Rough figures, taken from calculations and perturbed at random

GaP, Y_Ga + V_Ga complex with charge -3, zinc-blende | approximate r2SCAN | hopping barrier for long-range diffusion (in all three dimensions): 1.98 eV
zinc-blende GaAs in F-43m, complex of Ga in place of one As atom and Se at an As site | approximate HSE06 | ε(+1/0) − E_V: 0.3 eV
Ti, In on Ti moving with a neighbouring V_Ti, hcp | approximate r2SCAN | hopping barrier for long-range diffusion (within the (0 0 1) plane): 1.02 eV
monoclinic ZrO2 in P21/c, missing O atom beside Sc substituting for Zr | approximate HSE06 | energy released by the reaction Sc_Zr(0) + v_O(+2) → Sc_Zr–v_O(+2): 0.48 eV
Si in Fd-3m, vanadium migration by the interstitial mechanism, diamond-cubic, charge +2, unpaired electrons: 3 | approximate HSE06 | 3D migration barrier: 1.72 eV
monoclinic HfO2 in P21/c, N interstitial as a nearest neighbour of Sn occupying one Hf site | approximate HSE06 (remark: N_i can rearrange into a lower defect) | neutral-state association energy: -0.12 eV
2H-MoS2 in P63/mmc, nearest-neighbor pair of a H atom at an interstitial site and a H interstitial | approximate HSE06 | binding energy (positive if they attract) (between neutral defects): 1.96 eV
hexagonal La2O3, nearest-neighbor pair of a vacant La site and Y at a La site | approximate HSE06 (remark: the host may rearrange around Y_La–v_La(0); the host may rearrange around Y_La–v_La(-1)) | thermodynamic charge transition level (0/-1) from the valence band: 0.97 eV
4H-SiC, Cl_C-Sc_Si pair | approximate HSE06 | -1/-2 ionization level above the VBM: 3.21 eV
rhombohedral LaAlO3, 1NN complex of substitutional Si on the Al site with the Sr-on-La substitution | approximate HSE06 | fixed-charge binding energy (q = 0): 0.22 eV
wurtzite GaN in P63mc, complex of B at a site normally held by Ga and one As atom in place of a host N atom at nearest-neighbour separation | approximate HSE06 (remark: As_N–B_Ga(+4) may not be converged) | distance of the +4/+2 level below the conduction band: 3.09 eV
alpha-quartz SiO2 in P3221, P on Si's site next to Zr on Si's site | approximate HSE06 (remark: the host may rearrange around P_Si–Zr_Si(-1)) | association energy for P_Si(-1) + Zr_Si(0) → P_Si–Zr_Si(-1): 1.49 eV